According to ML-r2SCAN meta-GGA, hexagonal BaH2 [P63/mmc] has a formation energy per atom of -0.58 eV per atom.

According to an ML model of a learned potential, non-crystalline Ge0.83Sc0.17O0.998N0.612 has a mass density of 3.98 g/cm³.

According to ML-r2SCAN meta-GGA, FeRh10B3 [Fm-3m] has a plasma frequency of 3.74 eV.

At the ML-HSE06 + spin-orbit coupling level, the Sn0.09375Ge0.90625/In0.375Ga0.625As0.75P0.25 heterojunction on GaAs(001) (remark: this method failed a lab check) shows a valence band offset ΔEv (positive if lower in the second layer) of 0.73 eV.

At the ML model of the study of a defect (r2SCAN+rVV10, against HSE06's band edges) level, interstitial H in In4As3P [P-43m] (remark: further charges may be stable) shows a ΔEf of the defect at midgap under optimal growth conditions for its formation of 1.36 eV.

At the ML-r2SCAN meta-GGA level, the (211) facet of tetragonal Ni2ZrAl [P4/mmm] shows an E_vac − EF of 3.83 eV.

At the ML-r2SCAN+rVV10 level, non-crystalline 57.3TeO2-30.3GeO2-12.4In2O3 (mol%) (remark: a learned potential made the glass) shows a Young modulus of 55 GPa.

According to ML-r2SCAN+U+rVV10, monoclinic NiHCl [P21/m] has an effective mass of holes of 1.52 m0.

According to ML-r2SCAN with HSE06's shift, amorphous Nb49Fe35Ge16 oxynitride with 15% N (remark: a learned potential made the glass; this method failed a lab check) has a predicted Tauc optical gap of 3.52 eV.

At the ML-r2SCAN meta-GGA level, hexagonal Rh3Sn2Ga [P6/mmm] shows a formation energy per atom of -0.47 eV per atom.

At the ML-r2SCAN with HSE06's shift level, non-crystalline Ga14Ge15Te61Ti10 (remark: a learned potential made the glass; this method failed a lab check) shows a predicted Tauc optical gap of 0.77 eV.

According to ML-r2SCAN+U, monoclinic TlPu2F8 [C2/m] has a predicted energy gap of 0.00 eV.